Estimates from a network trained on simulations for real and hypothetical materials (not calculations):

| compound | symmetry | method | elastic modulus (E) [GPa] |
|---|---|---|---|
| HfNH | R3̄m | ML-DFT (r2SCAN) | 236 |
| Zr₃S₂B₆ | Cmmm | ML-DFT (r2SCAN) | 288 |